compound  symmetry  case  functional  remark  result
BaSe3(100) on top of BaCu2Se2(100)  -  -  ML-r2SCAN+rVV10  this method failed a lab check  work of separation (WoS) 0.97 J/m^2
copper  -  In at infinite dilution  ML-r2SCAN  -  enthalpy of solution from the pure element 0.38 eV
TiN(001) deposited on LaOCl(001)  -  -  ML-r2SCAN+rVV10 with HSE06 band edges  -  electron barrier height 0.58 eV
BiHfTaO6  P-31c  -  ML-r2SCAN  -  G 70 GPa
Cu2InRhSc4  R-3m, #166  -  ML-r2SCAN  -  electron-phonon resistivity at 300 K 32.5 micro-ohm cm
ScNiGa2 on H-terminated diamond(001)  -  -  ML-r2SCAN  -  interfacial energy 1.60 J/m^2
hafnium oxide  P21/c, #14  Hf self-interstitial  ML-r2SCAN with HSE06 band edges  further charges may be stable  (+/0) CTL above the VBM 4.72 eV
junction between AlGaAs (Al content 6.25%) and In0.0625Al0.9375As0.5Sb0.5 (substrate: GaAs(001))  -  -  ML-HSE06 with spin–orbit coupling  this method failed a lab check  CBO (In0.0625Al0.9375As0.5Sb0.5 − Al0.0625Ga0.9375As) 0.01 eV
(1 1 2)-oriented AuCuIn2S4 surface  Fmm2, #42  from the bulk band edges  ML-HSE06  -  ionization energy 6.25 eV
dinitrogen pentoxide  P21/c, #14  -  ML-r2SCAN  without LO-TO splitting  highest-frequency Γ mode without LO–TO splitting 1841 cm^-1
neodymium gallium borate  R3, #146  -  ML-HSE06  4f levels left out  predicted E_gap 6.66 eV
Ba3SnO(100) on MgGeN2(100)  -  -  ML-r2SCAN+rVV10 with HSE06 band edges  this method failed a lab check  electron barrier height 1.88 eV
SbScSn  P2/m, #10  -  ML-r2SCAN  -  G 33.8 GPa
Ti2Ir5AlB2  P4/mbm  (211) surface  ML-r2SCAN  -  vacuum work function 4.73 eV
Ga4GeLiSb3  P-42m, #111  -  ML-r2SCAN and r2SCAN+rVV10  -  static relative permittivity 19.7
Ca2Sn  Pnma  Li on Ca's site  ML-HSE06  further charges may be stable  (0/-) CTL above the VBM 0.00 eV
ThBeInGaCl8  C2/c  (11-2) surface  ML-r2SCAN+rVV10  -  surface energy 0.16 J/m^2
Ca5Y3MnSb7  P-31m  -  ML-r2SCAN and PBEsol+U  -  static relative permittivity 24.3
(0 1 0)-oriented CNb3Pt surface  Cmcm, #63  -  ML-r2SCAN  -  vacuum work function 4.56 eV
junction between ZnSe and AlAsP (P content 50%) (substrate: GaAs(001))  -  -  ML-HSE06 with spin–orbit coupling  this method failed a lab check  VBO (ZnSe − AlAs0.5P0.5) -0.27 eV
Fm-3m CaTe(100) on Pbam PbZrO3(100)  -  -  ML-r2SCAN+rVV10 with HSE06 band edges  -  VBO (CaTe − PbZrO3) 1.24 eV
amorphous La0.7Cu0.3O1.16N0.13 on GaN  -  -  ML-r2SCAN with hybrid band edges  a learned potential made the glass; this method failed a lab check  conduction-edge offset (La0.7Cu0.3O1.16N0.13 relative to GaN) 1.11 eV
C6H10N8O12Cu  C2/c, #15  -  ML-r2SCAN+rVV10  -  bulk modulus 24.1 GPa
La3InO6  Cmc21  -  ML-r2SCAN  -  ΔE_f -3.20 eV per atom
Ag(111) on GdScO3(100)  -  -  ML-r2SCAN+rVV10 with HSE06 band edges  this method failed a lab check; 4f levels left out  electron barrier height 2.92 eV
single-layer arsenene contacted by Pt(111)  -  -  ML-r2SCAN+rVV10  -  unrelaxed W_sep 1.91 J/m^2
junction between In0.8125Ga0.1875As0.625P0.375 and InAlP (In content 56.25%) (substrate: InP(001))  -  -  ML-HSE06 with spin–orbit coupling  this method failed a lab check  CBO (In0.5625Al0.4375P − In0.8125Ga0.1875As0.625P0.375) 0.66 eV
largely disordered CaTi on amorphous ZrO2 with 2 O/nm² between them  -  -  ML-r2SCAN  a learned potential made the glass; this method failed a lab check  effective work function 3.49 eV
CuAu(101) deposited on KTaO3(110)  -  -  ML-r2SCAN+rVV10  this method failed a lab check  interfacial cleavage energy 0.71 J/m^2
barium cyanamide  R3c, #161  Ba_C–C_Ba double antisite, charge: 0  ML-r2SCAN  -  formation energy of a close antisite pair 5.26 eV
junction between AlGaAs (Al content 43.75%) and Al0.3125Ga0.6875As0.875Sb0.125 (substrate: GaAs(001))  -  -  ML-HSE06 with spin–orbit coupling  this method failed a lab check  CBO (Al0.3125Ga0.6875As0.875Sb0.125 − Al0.4375Ga0.5625As) -0.12 eV
MoO33Ta12  P42/mcm, #132  -  ML-r2SCAN  -  hole effective mass m_h* 3.5 mₑ